NaMg8Sc2Cu9W2 [P-3m1] was studied in ML-r2SCAN, where its Θ_D equals 323 K. Pd3IrAs8 [No. 148] was studied in ML-r2SCAN, where its Θ_D equals 339 K. In4Fe2CoRh4 [I-4m2] was studied in ML-r2SCAN, where its Θ_D equals 307 K. Within ML-r2SCAN, Ga2Pd8As [No. 12] is found to have a Θ_D of 242 K.